Estimates, from a fitted model

For each compound: ML-estimated forbidden gap [eV]; ML-estimated dielectric constant; ML-estimated thermal conductivity [W/(m K)]
CuGa0.6In0.4S2, 2.0 10 3.6
GaAs0.41P0.59, 2.0 12 23
Li2O21SeSr3Ti7, 3.4 46 1.7
Ga2Ag2TeS3, 2.2 10 0.78
Cs3CaMnN3, 0.9 13 1.4
BaMnSeS, 2.2 12 1.5
BaErAgSe2.9Te0.1, 2.0 14 0.9
K2Ga3CuSe5.7O0.3 (C2/c), 1.8 10 0.8